Estimates, from a fitted model

In Ce3BrO4 the ML-estimated band gap is 2.28 eV at room temperature. In MgCu3BrO6F the ML-estimated highest zone-centre phonon frequency is 1001 cm-1 at room temperature. In K5AgHg7 the ML-estimated elastic modulus E is 17.5 GPa at room temperature. In CaZrBr3F15 the ML-estimated optical dielectric constant is 2.37 at room temperature. In K2La3In8 the ML-estimated T_m is 1194 K at room temperature. In TiC0.83N0.17 the ML-estimated linear thermal expansivity is 7.6 10⁻⁶/K at room temperature. In Al0.98Cd0.02Sb0.99Te0.01 the ML-estimated band gap is 1.52 eV at room temperature.